Machine-learning estimates, not calculations

| compound | system | theory | binding energy (positive if they attract) (Fermi level at the host's own trapped hole's level) [eV] |
|---|---|---|---|
| β-Ga2O3 | F on O's site next to O on Ga's site | surrogate HSE06 | -0.14 |